At the ML-HSE06 + SOC level, the junction between In0.125Al0.875As0.3125Sb0.6875 and In0.375Al0.625As0.75Sb0.25 on a (001) InP substrate (remark: this method failed a lab check) shows a valence band offset (In0.125Al0.875As0.3125Sb0.6875 relative to In0.375Al0.625As0.75Sb0.25) of 0.28 eV. At the ML-r2SCAN with HSE06's shift level, amorphous Zr98Sr2 oxide (remark: a learned potential made the glass; this method failed a lab check) shows a predicted Eg (Tauc) of 5.05 eV.